According to ML-r2SCAN, tetragonal Ni9MnAl2 intermetallic (P4/mmm) has a magnetization of 0.644 T.